Learned estimates of DFT results for real and hypothetical materials.

Q: What does ML-r2SCAN+U give for La2Cu2O5 (space group P2/c)?
A: The shear modulus is 51 GPa.

Task: estimate the ML-DFT-HSE06 result for RbMnBr3 (space group P63/mmc).
Answer: optical dielectric constant 3.21

Q: What does ML-r2SCAN+rVV10 with HSE06 band edges give for trigonal Si3N4 (10-10) on AgI (110)?
A: The E_v(Si3N4) - E_v(AgI) is -1.11 eV.

Q: What does ML-DFT-r2SCAN give for Ca8CoPd2 (space group Amm2)?
A: The plasma frequency ω_p is 2.04 eV.

Task: estimate the ML-r2SCAN+U result for MnGe2At6 (space group P21/c) (remark: without LO-TO splitting).
Answer: highest optical phonon frequency at Γ 189 cm-1

Task: estimate the ML model of a dielectric-dependent hybrid with spin–orbit coupling result for PbZrxTi1−xO3 (x = 0.25)/YScO3, pseudomorphic on SrSn0.75Ti0.25O3(001) (remark: this method failed a lab check).
Answer: E_v(PbZr0.25Ti0.75O3) - E_v(YScO3) 0.90 eV

Task: estimate the ML-r2SCAN+rVV10 result for PtNb8Se20(001) (space group C2/m).
Answer: work function 5.57 eV

Q: What does ML-DFT-r2SCAN give for H in Mo at 900 K?
A: The free energy of grain boundary segregation is -0.79 eV.

Task: estimate the ML model of a dielectric-dependent hybrid with spin–orbit coupling result for SrxPb1−xSnO3 (x = 0.5)/BaxCa1−xHfO3 (x = 0.5), pseudomorphic on KNbO3(001) (remark: this method failed a lab check).
Answer: E_c(Ba0.5Ca0.5HfO3) - E_c(Sr0.5Pb0.5SnO3) 1.68 eV

Task: estimate the ML-r2SCANh result for In2GaAsP2 (space group P-1).
Answer: optical dielectric constant 9.7

Q: What does ML-r2SCAN with HSE06 band edges give for the La2Sb–α-Ga2O3 (0001) interface (remark: this method failed a lab check)?
A: The n-type SBH is 0.00 eV.

Task: estimate the ML-DD-RSH-CAM result for a tantalum-on-hafnium substitution (Ta_{Hf}) in perovskite BaHfS3 (remark: further charges may be stable).
Answer: transition level ε(+/0) measured from the VBM 1.69 eV

Q: What does ML-DFT-PBEsol give for Chevrel-phase Mo3Se4?
A: The predicted bandgap is 0.00 eV.

Q: What does ML-r2SCAN+rVV10 give for CrTh2N3(013) (space group Immm)?
A: The specific surface energy is 1.89 J m-2.

Task: estimate the ML-r2SCAN+rVV10 result for CaMn2Bi2 (space group P-3m1).
Answer: m_h* 0.33 m0

Task: estimate the ML-DFT-r2SCAN result for Mg6Ni16Ge7 (space group Fm-3m).
Answer: bulk modulus K 149 GPa